Calculated results with some random noise added

Formula, System, Theory, Remark, Result
polar orthorhombic HfO2, Sr on Hf's site next to Ta on Hf's site, approximate HSE06, Sr_Hf–Ta_Hf(-7) may not be converged; some electrons of Sr_Hf–Ta_Hf(-7) may be the host's own; some electrons of Ta_Hf(-5) may be the host's own; Ta_Hf(-5) may not be converged, binding energy (positive if they attract) (Sr_Hf(-2) + Ta_Hf(-5) → Sr_Hf–Ta_Hf(-7)) -1.2 eV
4H-SiC, complex of substitutional As on the Si sublattice and a F_C substitution, approximate HSE06, -, stabilization energy of the pair in As_Si(+1) + F_C(-1) → As_Si–F_C(0) 2.45 eV